Surrogate-model predictions

1. Cu2CdSiSe4 (010) (Pmn2_1) with a Cs (110) (Im-3m) overlayer: ML-r²SCAN+rVV10 (remark: this method failed a lab check: work of separation) W_sep 0.62 J m⁻²
2. Im-3m Li(110) on F-43m CuI(111)B: ML-r²SCAN+rVV10 (remark: this method failed a lab check: work of separation) W_sep 0.97 J m⁻²